Surrogate-model predictions

The As_Hf-W_Hf complex in monoclinic HfO2 (P21/c) was studied in ML-estimated HSE06 (remark: shallow levels aren't counted), where its thermodynamic -3/-4 level above the valence band equals 5.51 eV.

Within ML-HSE06, Hf on Y's site next to Mn on Y's site in bixbyite Y2O3 (remark: shallow levels aren't counted) is found to have a ε(-1/-2) − E_V of 5.47 eV.